Estimated by a model fitted to DFT

F-43m BP(110) on P-62m CaP(10-10) | ML-r2SCAN+rVV10 | work of separation W_sep 1.65 J m⁻²
Fdd2 Y3Ge5(010) on Cmcm TaB(111) | ML-r2SCAN+rVV10 | work of separation W_sep 2.68 J m⁻²
P4/mmm MnPt(001) on I41/amd Sn(100) | ML-r2SCAN+rVV10 | work of separation W_sep 2.78 J m⁻²
CaMoO4(112) covered by K(110) | ML-r2SCAN+rVV10 (remark: this method failed a lab check: a work of adhesion's change between two substrates) | work of separation W_sep 0.68 J m⁻²
Fd-3m LaRh2(100) on Pm-3m KMgF3(100) | ML-r2SCAN+rVV10 (remark: this method failed a lab check: work of separation) | work of separation W_sep 0.87 J m⁻²
Ru-terminated RuSi(111) covered by Sr(111) | ML-r2SCAN+rVV10 (remark: this method has passed no lab check, and failed one on pairs that react) | work of separation W_sep 2.51 J m⁻²
Fm-3m Cu(111) on P-31m Li2ZrF6(10-11) | ML-r2SCAN+rVV10 (remark: this method failed a lab check: work of separation) | work of separation W_sep 0.23 J m⁻²
tetragonal InGaAs2(100) [zincblende (110)] on top of tetragonal CsAuCl3(112) | ML-r2SCAN+rVV10 | work of separation W_sep 0.8 J m⁻²
oP10-CrB4(101) on top of WC-type MoP(0001) | ML-r2SCAN+rVV10 | work of separation W_sep 5.06 J m⁻²
hexagonal Zn(10-10) on top of orthorhombic PbCl2(001) | ML-r2SCAN+rVV10 (remark: this method failed a lab check: work of separation) | work of separation W_sep 0.43 J m⁻²